Surrogate-model predictions

anatase TiO2, Se atom at an interstitial site carrying total charge +4 by estimated r2SCAN => migration barrier 1.73 eV
TiSi2 (Fddd), Pt hopping via vacancies, C54, on Si's site, paired with a vacancy of Si by ML-predicted r2SCAN => kinetic barrier to long-range diffusion 1.36 eV
SiC, Ta on interstitial sites [0], 3C by ML-estimated r2SCAN => migration enthalpy 1.59 eV
TaN (P-6m2), S_Ta with a neighbouring V_Ta, WC-type by ML-r2SCAN => migration barrier 3.76 eV
GaN, interstitially diffusing Cr with charge +2, wurtzite by surrogate r2SCAN => kinetic barrier to long-range diffusion 1.72 eV
Ni (Fm-3m), vacancy-mediated Sr diffusion, fcc, on Ni's site, paired with a vacancy of Ni by surrogate r2SCAN => energy barrier for diffusion (excluding formation) 1.74 eV
NiSi (Pnma), vacancy-mediated Sb diffusion, orthorhombic, on Ni's site, paired with a vacancy of Ni by ML-estimated r2SCAN => rate-limiting migration barrier 2.4 eV
ZrO2, O-site S with an adjacent O vacancy in charge state +2, tetragonal by surrogate HSE06 => kinetic barrier to long-range diffusion 1.58 eV
SnO (P4/nmm), Co atom at an interstitial site, q = +3, tetragonal by estimated HSE06 => long-range migration barrier 0.96 eV
GeO2, Co interstitial carrying total charge +3, rutile by estimated HSE06 => migration energy 2.27 eV
θ-Al2O3, -1 state of Ga on interstitial sites by surrogate HSE06 => kinetic barrier to long-range diffusion 0.53 eV
diamond-cubic C (Fd3̄m), carbon-vacancy-assisted migration of carbon-site vanadium, doubly negative by ML-predicted DFT (r2SCAN) => migration barrier 6.89 eV
HfO2, B_i(+1), monoclinic by ML-r2SCAN => diffusion barrier 1.24 eV
Ga2O3 (C2/m), manganese migration by the vacancy mechanism, β-phase, on Ga's site, paired with a vacancy of Ga, charge -1 by ML-estimated r2SCAN => migration barrier 2.55 eV
GaSb (F-43m), migration of interstitial nitrogen, zinc-blende, charge +1 by surrogate r2SCAN => hopping barrier for long-range diffusion 0.75 eV